Estimated by a model fitted to DFT

## tetragonal Zr3Ge(100) on a cubic CdF2(110) substrate
estimated r2SCAN+rVV10 results
remark: this method failed a lab check: work of separation
work of separation per unit area: 3.2 J m-2

## P63/mmc YSF(10-10) on F-43m VFeSb(110)
estimated r2SCAN+rVV10 results
work of separation per unit area: 1.5 J m-2

## P63/mmc Nb2AlC(10-10) on P4/mmm FePt(001)
estimated r2SCAN+rVV10 results
work of separation per unit area: 3 J m-2

## cubic Po(100) on a hexagonal Zr5Al3C(10-10) substrate
estimated r2SCAN+rVV10 results
work of separation per unit area: 1.9 J m-2

## cubic RbAu(110) on a cubic C(110) substrate
estimated r2SCAN+rVV10 results
work of separation per unit area: 1 J m-2

## Cu(111)/HfSi2(111)
estimated r2SCAN+rVV10 results
remark: this method has passed no lab check, and failed one on pairs that react
interface separation energy: 3 J m-2

## cubic Nb3Sn(111) on a cubic DyH2(111) substrate
estimated r2SCAN+rVV10 results
work of separation per unit area: 2.2 J m-2

## orthorhombic Ag3Sn(100) on a trigonal La2O3(0001) substrate
estimated r2SCAN+rVV10 results
remark: this method failed a lab check: work of separation
work of separation per unit area: 0.6 J m-2

## orthorhombic Ni2Si(101) on an orthorhombic Bi2TeO6(110) substrate
estimated r2SCAN+rVV10 results
remark: this method failed a lab check: work of separation
work of separation per unit area: 2.2 J m-2

## orthorhombic NiSb2(010) on a cubic C(111) substrate
estimated r2SCAN+rVV10 results
remark: this method failed a lab check: work of separation
work of separation per unit area: 2.5 J m-2

## Sc(0001) on N-ended Ta2N(−12−11) (ε-Fe2N structure)
estimated r2SCAN+rVV10 results
remark: this method has passed no lab check, and failed one on pairs that react
interface separation energy: 4 J m-2

## tetragonal CrO2(110) on a cubic BeTe(110) substrate
estimated r2SCAN+rVV10 results
remark: this method failed a lab check: work of separation
work of separation per unit area: 1 J m-2